# A fitted model's guesses (not calculations)

Calculations on orthorhombic YRu₂P in Cmcm with ML-r2SCAN yield a predicted band gap of 0.00 eV.
Calculations on monoclinic Ca₁₅Zn₁₅Ni₂O₃₂ in P2₁ with ML-r2SCAN yield a predicted band gap of 1.44 eV.
Calculations on monoclinic ordered BeAl₀.₅Ga₀.₅ZnPN₄ in P2₁/c with ML-r2SCAN yield a predicted band gap of 4.05 eV.
Calculations on hexagonal CaAuSb in P6₃/mmc with ML-r2SCAN yield a predicted band gap of 0.00 eV.